A fitted model's guesses for possibly hypothetical materials (not simulated directly):

amorphous Co75Ni8Y17 by ML-r2SCAN meta-GGA (remark: a learned potential made the glass) => dens. 7.61 g/cm3
amorphous Ba53Rb47 oxide by ML-r2SCAN+rVV10 (remark: a learned potential made the glass) => dens. 4.97 g/cm3
amorphous Te71Hf29 oxide by ML-r2SCAN+rVV10 (remark: a learned potential made the glass) => dens. 6.26 g/cm3
melt-quenched amorphous P0.77La0.23O2.27 by ML-r2SCAN+rVV10 (remark: a learned potential made the glass) => dens. 3.41 g/cm3